Estimated by a model fitted to DFT

Task: estimate the estimated HSE06 result for As on Si's site next to Sn on Si's site in 4H-SiC [P63mc].
Answer: Eb (As_Si⁺ + Sn_Si⁰ ⇌ (As_Si–Sn_Si)⁺, > 0 is attractive) -0.03 eV

Q: What does ML-HSE06 give for an Al-for-Ga substitution complexed with a Si-for-N substitution (AlGa–SiN) in wurtzite GaN (remark: shallow levels aren't counted)?
A: The (3+/+) defect level below the bottom of the conduction band is 2.74 eV.

Task: estimate the estimated HSE06 result for a Cl-for-O substitution complexed with a Sn-for-Zr substitution (ClO–SnZr) in baddeleyite (ZrO₂).
Answer: Eb (Cl_O³⁺ + Sn_Zr⁺ ⇌ (Cl_O–Sn_Zr)⁴⁺, > 0 is attractive) -0.03 eV

Q: What does ML-predicted HSE06 give for Sr on Hf's site next to interstitial Cr in monoclinic HfO2 [P21/c] (remark: shallow levels aren't counted)?
A: The (2−/3−) defect level above the top of the valence band is 5.34 eV.

Q: What does ML-estimated HSE06 give for a Mg-for-Ga substitution complexed with a P-for-Ga substitution (MgGa–PGa) in beta-Ga₂O₃ [C2/m]?
A: The Eb (Mg_Ga⁻ + P_Ga²⁺ ⇌ (Mg_Ga–P_Ga)⁺, > 0 is attractive) is 0.99 eV.

Task: estimate the ML-HSE06 result for a Ga-for-Al substitution complexed with a Nb-for-Al substitution (GaAl–NbAl) in α-Al₂O₃ [R3̄c] (remark: shallow levels aren't counted).
Answer: (+/0) defect level above the top of the valence band 5 eV

Task: estimate the ML-estimated HSE06 result for Au on Si's site next to Au on Si's site in diamond cubic Si [Fd-3m].
Answer: Eb (neutral pair from neutral constituents, > 0 is attractive) 1.57 eV

Task: estimate the ML-HSE06 result for As on O's site next to S on O's site in α-quartz SiO2 [P3221].
Answer: Eb (As_O⁺ + S_O⁺ ⇌ (As_O–S_O)²⁺, > 0 is attractive) 1.42 eV

Task: estimate the ML-estimated HSE06 result for a Cu-for-Ga substitution complexed with interstitial Ni (Cu_Ga–Niᵢ) in cubic GaAs (remark: shallow levels aren't counted).
Answer: (0/−) defect level above the top of the valence band 0.7 eV

Task: estimate the estimated HSE06 result for C interstitial migration in diamond-cubic Ge (q = -2).
Answer: migration barrier 0.71 eV